At the ML-r2SCAN level, Co2IrMo (C2/m, monoclinic) shows a formation energy of -0.03 eV/atom.
At the ML-PBEsol + spin-orbit coupling level, Al5CrPbSn5Th10 (Fm-3m, cubic) shows an intrinsic resistivity at 300 K of 119 μΩ cm.
According to ML-r2SCAN, the Au3Cu/Si (001) metal-semiconductor junction, with interfacial Ag has an interfacial energy σ of 0.56 J m-2.
According to ML-r2SCAN, Co2GaScY (Imm2, orthorhombic) has an elastic shear modulus of 38.6 GPa.
At the ML-HSE06 + spin-orbit coupling level, the In0.125Ga0.875N/In0.0625Al0.9375N heterojunction, coherently strained to (0001)-oriented Cd0.125Zn0.875O (remark: this method failed a lab check) shows a conduction-band offset (In0.0625Al0.9375N minus In0.125Ga0.875N) of 1.27 eV.
According to ML-r2SCAN+rVV10 with HSE06 band edges, hexagonal MoC (10-10) on a cubic BaS (100) substrate (remark: this method failed a lab check) has a Schottky barrier to the conduction band of 1.28 eV.
According to ML-PBEsol, CaMgPt3 (P6/mmm, hexagonal) has an elastic shear modulus of 52 GPa.
According to an ML model of a dielectric-dependent hybrid + spin-orbit coupling, the PbZr0.25Hf0.75O3/K0.5Na0.5SbO3 heterojunction, coherently strained to (001)-oriented CaTiO3 (remark: this method failed a lab check) has a conduction-band offset (K0.5Na0.5SbO3 minus PbZr0.25Hf0.75O3) of -1.72 eV.
At the ML model of a dielectric-dependent hybrid + spin-orbit coupling level, the LaScO3/K0.5Ag0.5NbO3 heterojunction, coherently strained to (001)-oriented Sr0.5Pb0.5TiO3 (remark: this method failed a lab check) shows a conduction-band offset (K0.5Ag0.5NbO3 minus LaScO3) of -3.27 eV.
According to an ML model of a learned potential, amorphous Al7Ge25Sb17Se51 has a density of 4.76 g/cm³.
According to ML-r2SCAN+rVV10, amorphous Bi69Y23Zn8 oxide (remark: a learned potential made the glass) has an E of 50.4 GPa.
According to ML-r2SCAN with HSE06's shift, amorphous Sc93Pt7 oxide (remark: a learned potential made the glass; this method failed a lab check) has an estimated Tauc gap energy ET of 4.75 eV.
According to ML-r2SCAN, Y3Pd2 (P42/mnm) has a mean linear CTE at 300 K of 11.9 ppm/°C.
At the ML-r2SCAN+rVV10 with HSE06 band edges level, the Pt (111)/BaWO4 (001) interface shows a Schottky barrier to the conduction band of 2.88 eV.
According to ML-r2SCAN+U, Lu5ScFeNi2O16 (P-31c) (at 300 K) has an isotope-pure lattice thermal conductivity (LTC) of 3.6 W m⁻¹ K⁻¹.
According to ML-r2SCAN, Au and Mg on each other's sites in AuMgZr (P-62m, hexagonal) (charge: 0) has an antisite pair formation energy (nearby sites) of 1.25 eV.
At the ML-r2SCAN+U level, Sn3O4 (tritin tetroxide) (I4_1md, tetragonal) shows a K0 of 47.8 GPa.
At the ML-r2SCAN+rVV10 level, Rb2YNpS4 (P2/m) shows an electron band mass of 0.52 mₑ.
According to ML-GW (G₀W₀@HSE06), Au3Hf2KO6 (R-3, rhombohedral) has an estimated bandgap energy of 3.80 eV.
According to ML-HSE06, the (111) facet of Ag2MnNiO4 (P2/m, monoclinic) (from the bulk band edges) has an ionization potential (IP) of 5.90 eV.
At the ML-r2SCAN+rVV10 level, a cubic BaTe (100)/MgCu2-type ScNi2 (100) junction (remark: this method failed a lab check) shows a work of separation of 1.37 J m-2.
At the ML-r2SCAN level, FeIrZn4 (P-6m2, hexagonal) shows an estimated bandgap energy of 0.00 eV.
At the ML-r2SCAN level, the (110) facet of CHfInSc2 (P4/mmm, tetragonal) shows a work function φ of 2.86 eV.
According to ML-r2SCAN+rVV10, amorphous Ni75Ti18Sr7 oxynitride with 45% N (remark: a learned potential made the glass) has a per-atom formation energy of -1.15 eV/atom.